# Surrogate-model predictions (not first-principles results)

ML-r2SCAN predicts that the interchange of one P atom and one Be atom in monoclinic BeZnHgP6 (Pm) (charge: 0) has an energy to exchange two nearby atoms of 2.1 eV.
ML-r2SCAN predicts that Ge and Cu on each other's sites in CuGeP2 (I-42d) (charge: 0) has an energy to exchange two nearby atoms of 0.9 eV.
ML-r2SCAN gives the interchange of one Sc atom and one K atom in tetragonal K5ScNi2S10 (I-4) (charge: 0) an energy to exchange two nearby atoms of 1.9 eV.
ML-r2SCAN+rVV10 gives the interchange of one In atom and one Sr atom in orthorhombic Sr3InAs3 (Cmce) (charge: 0) an energy to exchange two nearby atoms of 2.4 eV.
ML-r2SCAN+rVV10 gives Cu and S on each other's sites in KCuPaS3 (Cmcm) (charge: 0) an energy to exchange two nearby atoms of 3.7 eV.
ML-r2SCAN predicts that the interchange of one S atom and one Cu atom in cubic ordered Cu3Te0.4S0.6 (Pm-3n) (charge: 0) has an energy to exchange two nearby atoms of 2.3 eV.
ML-r2SCAN predicts that Sc and N on each other's sites in MgSc4N4 (I4/mmm) (charge: 0) has an energy to exchange two nearby atoms of 9.9 eV.
ML-r2SCAN gives the interchange of one Ga atom and one Zn atom in rhombohedral Zn2Ga2O5 (R3m) (charge: 0) an energy to exchange two nearby atoms of -0.3 eV.
ML-r2SCAN gives Au and In on each other's sites in BaAu3In3 (Pmmn) (charge: 0) an energy to exchange two nearby atoms of 0.6 eV.
ML-r2SCAN predicts that Fe and In on each other's sites in CaFeIn4 (Pmma) (charge: 0) has an energy to exchange two nearby atoms of 1.3 eV.
ML-r2SCAN gives Pd and As on each other's sites in Tl3Po4AsPd5 (Cm) (charge: 0) an energy to exchange two nearby atoms of 1.3 eV.
ML-r2SCAN gives the interchange of one Ge atom and one Se atom in hexagonal SeGe2 (P6_222) (charge: 0) an energy to exchange two nearby atoms of 1.3 eV.
ML-r2SCAN predicts that the interchange of one Sn atom and one Pd atom in L21 Pd2ZrSn (charge: 0) has an energy to exchange two nearby atoms of 1.6 eV.
ML-r2SCAN gives the interchange of one Rh atom and one La atom in tetragonal CaLaRh2 (P4/mmm) (charge: 0) an energy to exchange two nearby atoms of 3.6 eV.
ML-r2SCAN predicts that B and Co on each other's sites in BaCoB4 (Pbam) (charge: 0) has an energy to exchange two nearby atoms of 2.9 eV.
ML-r2SCAN gives C and La on each other's sites in LaC2 (I4/mmm) (charge: 0) an energy to exchange two nearby atoms of 9.2 eV.